A fitted model's guesses

Compound & Symmetry & Case & Theory & Remark & Result \\
\hline
MoRe gate electrode on amorphous HfO$_2$ & - & - & ML-DFT (r2SCAN) & a learned potential made the glass & work of separation W$_{sep}$ without relaxation 2.84 J/m² \\
amorphous zirconium-platinum-silicon-phosphorus alloy (76 at.% Zr, 4 at.% Pt, 6 at.% Si and 14 at.% P) & - & - & ML-DFT (r2SCAN) & a learned potential made the glass & mass density 6.64 g/cc \\
ZrBi$_2$ & #123 & (001) slab & ML-DFT (r2SCAN) & - & work function φ 4.55 eV \\
K$_2$Zn$_3$S$_4$ & #13 & - & ML-DFT (r2SCAN) & - & high-frequency dielectric constant 4.29 \\
Zn$_4$BeS$_5$ & #119 & $\mathrm{Li_{Zn}}$ center & ML-r2SCAN with HSE06 band edges & further charges may be stable & (0/−) defect level above the top of the valence band 0.28 eV \\
La$_3$HfV$_3$Pb$_3$S$_{17}$ & #69 & - & ML-DFT (r2SCAN) & - & ε$_{elec}$ from r2SCAN 7.88 \\
Ba$_3$MnZrSe$_2$S$_4$ & #9 & - & ML-DFT (r2SCAN) & - & predicted energy band gap 1.68 eV \\
bromine in platinum at 650 K & - & - & ML-DFT (r2SCAN) & - & GB segregation free energy -0.98 eV \\
Rh(110)/1L-GaTe contact & - & - & ML-r2SCAN+rVV10 & - & ideal work of separation (unrelaxed) 1.67 J/m² \\
LiNbCo2Ge4 & Cmmm & - & ML-DFT (r2SCAN) & - & incompressibility 138 GPa \\
Ga$_{0.9375}$In$_{0.0625}$N/AlN, pseudomorphic on AlN(0001) & - & - & ML-HSE06 + SOC & this method failed a lab check & valence-band offset (In$_{0.0625}$Ga$_{0.9375}$N minus AlN) 0.98 eV \\
CuW$_2$O$_7$ & #15 & - & ML-hybrid DFT (HSE06) & - & predicted energy band gap 3.33 eV \\